Estimates only: a machine-learned model predicted what each named method would give, and no value below is a calculation or measurement. Some random noise has been added.

Based on ML-estimated r2SCAN, the dopant segregation energy (best interface site relative to the semiconductor interior, negative if the interface is preferred) for Sb occupying one Si site at the interface that SiGe(001) forms with GdSi (FeB type) (remark: an idealized interface) is estimated at about -2.2 eV.
This section concerns the N_i defect added to the vacancy-dopant cluster Zn3V in Si, whose neutral-interstitial binding energy in ML-estimated HSE06 is about 3.25 eV.
For the work of separation (relaxed separated slabs minus the joined interface, per unit area, with the impurity on its preferred side) of the Rh(111)/Hf-ended orthorhombic perovskite-type SrHfO3(101) stack with 9.0 atoms of S per square nanometre between the layers (remark: not checked against measurements), ML-estimated r2SCAN yields 0.1 J/m2.
Within the ML-estimated r2SCAN approximation, the dopant segregation energy (best interface site relative to the semiconductor interior, negative if the interface is preferred) for vanadium at an interstitial site at the boundary between SiGe(110) and a film of Gd (remark: an idealized interface) takes the value about -3.0 eV.
If ML-estimated HSE06 is used for one Sc atom in an interstitial position in the first coordination shell of the Se_Si substitutional defect in silicon, the resulting neutral-pair binding energy (positive when the pair is more stable than its separate neutral parts) is 0.9 eV.
Here the attachment energy (one extra neutral interstitial joining a neutral cluster, positive if bound) for the defect in Si (Fd-3m) made by adding interstitial Nb to a vacant site bordered by one Sb in substitutional positions is given by ML-estimated HSE06 as 2.5 eV.
In the case of SiGe, ordered as zinc blende (the real alloy is random) with one N atom in an interstitial position sitting right next to the B interstitial, the pair stabilization energy (energy saved by combining two neutral defects into a neutral complex) from ML-estimated HSE06 is about 2.9 eV.
The value we adopt for the ML-estimated HSE06 pairwise binding energy of an adsorbed vanadium atom in the first coordination shell of substitutional Al on the Te site in monolayer MoTe2 (remark: all defects neutral) is 1.4 eV.
Applied to the first-neighbour pair formed by interstitial vanadium and the Ag interstitial in BeO (P63mc), ML-estimated HSE06 gives the binding energy (energy released when two neutral defects form a neutral pair) as -0.19 eV.
If you need the total vacancy-dopant binding energy for the Bi3V complex in Ge (Fd-3m) (remark: all defects neutral), ML-estimated HSE06 gives 5.20 eV.
Method: ML-estimated r2SCAN; property: relaxed work of separation; structure: Ta(110) on Ti-ended Mn5Si3-type Ti5Si3(0001) with H at an areal density of 5.6 nm^-2 trapped beneath the film (remark: not checked against measurements); value: 2.7 J/m².
Result for substitutional B on the Si site at the junction of Zr2Ag and Si(001) (remark: an idealized interface), ML-estimated r2SCAN level, best-site segregation energy: -0.9 eV.
ML-estimated HSE06 puts the pair dissociation energy (energy needed to split the neutral pair into isolated neutral defects) for the 1NN complex of an interstitial Zn atom with Te occupying one Ge site in germanium at about 0.7 eV.
The short answer is that the ML-estimated HSE06 stepwise interstitial binding energy for one Ta atom in an interstitial position held at a monovacancy with three Se substituted in its first shell in Si (remark: all defects neutral) is about 1.64 eV.
The best-site segregation energy (interface minus semiconductor interior) obtained with ML-estimated r2SCAN for an interface between amorphous Ta0.9Nb0.1O2.5 and Si(001) containing a single Na interstitial (remark: an idealized interface; a learned potential made the glass) is -3.3 eV.
The ML-estimated r2SCAN prediction for the separation energy per unit area (after relaxation, impurity kept on the side that minimizes the energy) of In(101) in contact with TiSi-ended Ti5Si3(10-11) (Mn5Si3 structure) across an interface containing an amount of Cl equivalent to 0.92 ML (remark: not checked against measurements) is 0.27 J/m².
Based on ML-estimated r2SCAN+rVV10, the relaxed separation energy per unit area for an overlayer of Ti(0001) on orthorhombic perovskite-type LaScO3(010) with O at a dose of 1.1e15 cm^-2 at the buried interface (remark: this method failed a lab check: a work of adhesion's change between two substrates) is estimated at 2.2 J/m².
